Every entry in this file is a machine-learned estimate of what the listed functional would return, not a calculated or measured result. Some random noise has been added.

The estimated r2SCAN data give the interfacial work of separation (both surfaces relaxed, impurity retained by the one that binds it more strongly) for an overlayer of Pt(111) on O-terminated PtCoO2(0001) with Cl impurities at 6.3e14 cm⁻² at the buried interface (remark: not checked against measurements) as 0.1 J/m^2.
With the estimated HSE06 functional, the association energy for neutral defects (positive means attraction) for Cl on Ge's site next to H on Ge's site in diamond-cubic Ge (Fd-3m) works out to 2.1 eV.
Estimated HSE06 interstitial trapping energy (energy before capture minus energy after, neutral charge states throughout) for a single Hf interstitial added to a vacancy whose nearest neighbours include one P in diamond-cubic Ge: about 3.3 eV.
The estimated r2SCAN result for the work of adhesion (energy per area to part the interface into relaxed surfaces, leaving the impurity where the energy is lower) of the Na(110)/corundum-type Al2O3(0001) interface after the addition of O impurities at 1.0e15 cm⁻² (remark: not checked against measurements) is 1.57 J/m^2.
Checked the estimated r2SCAN separation energy per unit area (after relaxation, impurity kept on the side that minimizes the energy) for the Au(001)/LiTaO3(10-10) junction incorporating 2.8 atoms/nm² of B (remark: not checked against measurements) and got 0.4 J/m^2.
For reference, the estimated r2SCAN interfacial work of separation for Pt3Sn(111)/MgF2(101) with 11.8 atoms of Cl per square nanometre between film and substrate (remark: not checked against measurements) is about 0.2 J/m^2.
